These calculated values have been blurred a little, so none is exact.

The approximate hybrid DFT (HSE06) result for the energy change on moving the impurity from the interior of GaAs to the interior of Al0.25Ga0.75As of S incorporated on the As sublattice at the Al0.25Ga0.75As-on-GaAs(001) interface (1.56 × 10¹⁴ atoms per square centimeter) is 0.00 eV.
In approximate DFT (r2SCAN), the highest transition state energy for dopant hopping associated with Be migration by the vacancy mechanism in ZnTe (F-43m, zinc-blende, on Zn's site, paired with a vacancy of Zn, charge -2) is 1.61 eV.
For reference, the approximate r2SCAN (Ansatz, on a learned potential's structure, mesh ang: 32) segregation energy per point defect for a (20-21) grain boundary in Ru with P in hole 1 and O for its roomy atom is about -1.33 eV.
Approximate r2SCAN+rVV10 with HSE06 band edges predicts the hole barrier from NdSF into RbNdSe2 for a NdSF (001)/RbNdSe2 (10-11) heterostructure (remark: 4f levels left out) to be about -0.92 eV.
For the hole barrier from LaAl0.5Sc0.5O3 into SrTiO3 for LaSc0.5Al0.5O3/SrTiO3, (001) orientation, at the in-plane lattice constant of LaAl0.5Sc0.5O3, the approximate dielectric-dependent hybrid + spin-orbit coupling value is -0.32 eV.
According to approximate hybrid DFT (HSE06), the (3-/2-) defect level above the top of the valence band for Ca on Hf's site next to N on O's site in monoclinic HfO2 (P21/c) equals about 3.11 eV.
The entry for Li in an interfacial interstitial site of the Ge-on-Si(001) heterostructure (1.69 × 10¹⁴ atoms per square centimeter) records the approximate DFT (r2SCAN) segregation energy relative to bulk germanium as about -0.12 eV.
Modelling GeH on BiTeBr (remark: unreliable, as it has next to no gap) with approximate r2SCAN+rVV10 with HSE06 band edges, one finds that the electron barrier from BiTeBr into GeH is 1.8 eV.
We report the approximate r2SCAN+rVV10 with HSE06 band edges electron barrier from HfO2 into RbLaO2 for a RbLaO2 (0001)/cubic HfO2 (111) heterostructure as about 3.3 eV.
This section concerns interstitial tantalum (Ta_i) diffusion in θ-Al2O3 (C2/m, charge state +2, unpaired electrons: 1), whose upper-bound migration barrier for 3D percolation in approximate DFT (r2SCAN) is about 2.84 eV.
In the case of a pair made of a sulfur dopant on an arsenic site and an arsenic monovacancy in zinc-blende GaAs (F-43m) (remark: S_As–v_As(-1) can rearrange into a lower defect; the host may rearrange around S_As–v_As(-1); S_As–v_As can rearrange into a lower defect; v_As can rearrange into a lower defect), the binding energy E_b (> 0 is attractive) for n-type limit, E_F = E_c from approximate hybrid DFT (HSE06) is about 0.42 eV.
Approximate hybrid DFT (HSE06) predicts the (2-/-) defect level above the top of the valence band for a pair made of an oxygen dopant on a fluorine site and a calcium monovacancy in Ca1 F2 (Fm-3m) (remark: the host may rearrange around O_F–v_Ca(-1); O_F–v_Ca can rearrange into a lower defect) to be 4.20 eV.
The approximate hybrid DFT (HSE06) data give the (0/+) defect level below the bottom of the conduction band for Cl on O's site next to N on O's site in alpha-Al2O3 (R-3c) as about 5.59 eV.
The approximate HSE06 + spin-orbit coupling hole barrier from InAs0.5625P0.4375 into InP for InAs0.5625P0.4375/InP on In0.6875Al0.3125As(001) is -0.07 eV.
